Machine-learning estimates, not calculations

L12 ThRh3(100) grown on monoclinic CuAl(001); ML-predicted r²SCAN+rVV10; work of separation: 5.74 J/m²
P-3m1 HfSe2(0001) on Pnma Ca3SiO(110); ML-predicted r²SCAN+rVV10; work of separation: 0.9 J/m²